Approximate values from a learned model for possibly hypothetical materials.

| Crystal | Space group | System | Functional | Remark | Result |
|---|---|---|---|---|---|
| a-SiO$_2$–HfO$_2$–Nb$_2$O$_5$ (42.8 mol% SiO$_2$, 41.6 mol% HfO$_2$, 15.6 mol% Nb$_2$O$_5$) | - | - | ML-r²SCAN+rVV10 | a learned potential made the glass | energy of formation -3.16 eV atom⁻¹ |
| cubic HfAuH$_3$ | Pm$\bar{3}$m | - | ML-r2SCAN | - | intrinsic resistivity at 300 K 22.0 μΩ-cm |
| CeHfGa3CoRh | P4/m | - | ML-PBEsol | - | bulk elastic modulus 126 GPa |
| 1L-GaSe in contact with Ru(10$\bar{1}$1) | - | - | ML-r²SCAN+rVV10 | - | W$_{ad}$ (unrelaxed) 1.23 J/m² |
| tetragonal BaSe$_3$(100) deposited on cubic Gd$_2$O$_3$(110) | - | - | ML-r²SCAN+rVV10 with HSE06 band edges | 4f levels left out | valence band offset (BaSe$_3$ relative to Gd$_2$O$_3$) 1.51 eV |
| K2AuP | Cmcm | Co on Au's site | ML-r²SCAN+rVV10 with HSE06 band edges | further charges may be stable | (0/+) thermodynamic transition level above the valence band edge 0.38 eV |
| orthorhombic LuScGd$_2$O$_6$ | Pmn2$_1$ | - | ML-HSE06 | - | ε(0) 23.4 |
| Na$_2$O(111) (antifluorite structure)/Fe(110) interface | - | - | ML-r²SCAN+rVV10 with HSE06 band edges | - | φ$_{Bn}$ 2.42 eV |
| C2H8Br2N2Zn | Ima2 | - | ML-r²SCAN+rVV10 | - | effective mass of holes 3.4 mₑ |
| tetragonal ZrO$_2$(101) deposited on tetragonal AgGaSe$_2$(110) | - | - | ML-r²SCAN+rVV10 with HSE06 band edges | - | valence band offset (ZrO$_2$ relative to AgGaSe$_2$) -2.85 eV |
| rhombohedral silver metaniobate | R$\bar{3}$ | - | ML-r2SCAN | - | m$_e$* 2.12 mₑ |
| hexagonal elemental ruthenium | P6$_3$/mmc | isolated Sb solute atom | ML-r2SCAN | - | E$_{sol}$ relative to the pure solute element 1.01 eV |